Machine-learning estimates, not calculations

Within ML-predicted HSE06, a F-on-O substitution next to a Fe interstitial (F_O–Fe_i) in rhombohedral LaAlO3 (R-3c, no. 167) (remark: shallow levels aren't counted) is found to have a charge-state transition level (1-/1+) referenced to the VBM of 5.32 eV.

Within surrogate HSE06, C on O's site next to Sr on Si's site in alpha-quartz SiO2 (P3221) (remark: shallow levels aren't counted) is found to have a charge-state transition level (1-/0) referenced to the VBM of 4.38 eV.

A Mn-on-Al substitution next to a Sc-on-Al substitution (Mn_Al–Sc_Al) in w-AlN was studied in estimated HSE06 (remark: shallow levels aren't counted), where its charge-state transition level (0/1+) referenced to the VBM equals 1.3 eV.

P on O's site next to Ti on Hf's site in HfZrO4 (Pc) (an ordered alloy) was studied in ML-estimated HSE06 (remark: shallow levels aren't counted), where its charge-state transition level (1-/1+) referenced to the VBM equals 2.76 eV.

Within surrogate HSE06, Lu on In's site next to a vacancy of P in zinc-blende InP (F-43m) (remark: shallow levels aren't counted) is found to have a charge-state transition level (1-/0) referenced to the VBM of 1.09 eV.

Within ML-predicted HSE06, a Sr-on-Mg substitution next to an Y-on-Mg substitution (Sr_Mg–Y_Mg) in periclase (MgO) (remark: shallow levels aren't counted) is found to have a charge-state transition level (1-/0) referenced to the VBM of 6.39 eV.

An As-on-Si substitution next to a Cu interstitial (As_Si–Cu_i) in zinc-blende SiGe (atomically ordered alloy) was studied in estimated HSE06 (remark: shallow levels aren't counted), where its charge-state transition level (0/2+) referenced to the VBM equals 0.59 eV.

Within ML-HSE06, a Mg-on-Zr substitution next to a Zr monovacancy (Mg_Zr–V_Zr) in monoclinic ZrO2 (P21/c, no. 14) (remark: shallow levels aren't counted) is found to have a charge-state transition level (4-/2-) referenced to the VBM of 2.23 eV.